ML-r2SCAN and r2SCAN+rVV10 gives Al3 Cl12 Y1 [P3112] a static relative permittivity of 4.11.

ML-r2SCAN+U and HSE06 predicts that La1 Mg2 O12 W2 Zr3 [P1] has a static relative permittivity of 19.8.

ML-DFT (r2SCAN) predicts that Al1 Be1 La3 O7 [P63] has a static relative permittivity of 19.9.

ML-DFT (r2SCAN) predicts that O9 Sn1 Sr3 Ti2 [P-3m1] has a static relative permittivity of 77.

ML-r2SCAN+U, with HSE06's ε∞ gives Ac4 Ca3 Fe8 O30 Sr9 [P1] a static relative permittivity of 25.7.

ML-r2SCAN+U and HSE06 predicts that La5 O12 Tb1 Ti2 [Pmmm] has a static relative permittivity of 26.5.

ML-r2SCAN+U, with HSE06's ε∞ gives Fe2 Nb1 O8 Ta1 [Pbcn] a static relative permittivity of 48.3.

ML-r2SCAN+U and HSE06 gives Bi1 O4 Ru1 [P21/c] a static relative permittivity of 58.2.

ML-DFT (r2SCAN) predicts that C2H2CaO4 [P43212] has a static relative permittivity of 5.24.

ML-r2SCANh predicts that Ca4 I5 P1 [Cmmm] has a static relative permittivity of 8.1.

ML-DFT (r2SCAN) gives As1 Na1 Pt1 S2 [Cmc21] a static relative permittivity of 15.0.

ML-DFT (r2SCAN) gives GdScO3 [Pnma] a static relative permittivity of 27.2.

ML-r2SCAN+U, with HSE06's ε∞ gives As1 Fe1 O4 [P21/c] a static relative permittivity of 10.2.

ML-r2SCAN+U and HSE06 gives La3 Ni2 O10 [P1] a static relative permittivity of 19.1.

ML-DFT (r2SCAN) gives Zn2SnGeH4 [I-4] a static relative permittivity of 14.2.

ML-DFT (r2SCAN) gives Mg2 N4 Ta1 Y1 [Pmn21] a static relative permittivity of 10.6.